# Output of a DFT surrogate for real and hypothetical materials

Cu₂Sc (space group P6/mmm) by ML-r2SCAN meta-GGA → plasma energy ħω_p 5.67 eV